Estimates for ideal, clean interfaces

* Zr5Te4(110) [I4/m]/ZrSi2(001) [Cmcm]: ML-predicted r2SCAN+rVV10 ideal work of separation 1.93 J m⁻²
* I41/amd WB(001) on F-43m TbNiSb(110): ML-predicted r2SCAN+rVV10 (remark: this method failed a lab check: work of separation) ideal work of separation 2.77 J m⁻²
* F-43m BeSe(110) on Fm-3m Mg2Ge(110): ML-predicted r2SCAN+rVV10 ideal work of separation 0.44 J m⁻²
* Pm-3m TbHg(110) on Pca21 PtGeSe(100): ML-predicted r2SCAN+rVV10 (remark: this method failed a lab check: work of separation) ideal work of separation 2.27 J m⁻²
* Fm-3m Co2MnSi(110) on P21/c Pt5Se4(001): ML-predicted r2SCAN+rVV10 ideal work of separation 2.03 J m⁻²
* P4mm PbTiO3(210) on P63/mmc YSF(10-10): ML-predicted r2SCAN+rVV10 ideal work of separation 1.13 J m⁻²
* PtTe(0001) [R-3m]/Al2O3(100) [C2/m]: ML-predicted r2SCAN+rVV10 (remark: this method failed a lab check: work of separation) ideal work of separation 0.32 J m⁻²
* Ti3InN(110) [Pm-3m]/MgB2(10-10) [P6/mmm]: ML-predicted r2SCAN+rVV10 ideal work of separation 5.42 J m⁻²